Estimates, from a fitted model

Columns: ML-estimated C33 [GPa]; ML-estimated enthalpy of formation [eV per atom]; ML-estimated hardness [GPa]; ML-estimated atomic volume Ω [Å³]
rubidium manganese trichloride, 56 -1.93 0.58 26.5
lanthanum yttrium scandium oxide (LaY0.75Sc0.25O3), 258 -3.86 7.7 14.78
Mg0.063Zr0.063Al0.6992Ga0.1748N, 318 -1.46 15.8 11.04
B10Fe29La3Si4, 273 -0.30 12.3 11.60
K3NaCSO7, 62 -2.03 1.69 14.71
Cr0.0032Mg0.0599Ti0.063Al0.874O, 269 -2.90 12.3 11.30
TmAg3SeS2, 92 -0.88 1.19 21.3
Sr(HO)2, 35.5 -2.01 2.54 11.96
Sr0.0044Ba0.0396Hf0.044Al0.912N, 334 -1.61 17.4 11.11
magnesium zirconate, 279 -3.52 10.8 11.21
TlBSe2, 62 -0.31 1.42 23.1
RbBiC2O6, 48.9 -1.60 2.25 14.53
nickel cobalt fluoride (Ni0.96Co0.04F2), 203 -2.27 3.23 11.07
CdBrF, 42.2 -1.73 0.77 20.4
Li3Bi2H3S5O13, 73 -1.45 2.40 13.06
V0.1Ga1.9, 115 -0.07 2.77 18.11